Estimates from a network trained on simulations.

crystal  space group  functional  predicted bandgap [eV]
BaReBr6  P-6  ML-hybrid DFT (HSE06)  2.57
CaInAlO4  Pnma  ML-hybrid DFT (HSE06)  4.56
PdPTe2  P42/n  ML-hybrid DFT (HSE06)  0.91
C3H9Br2N  P21/c  ML-hybrid DFT (HSE06)  5.43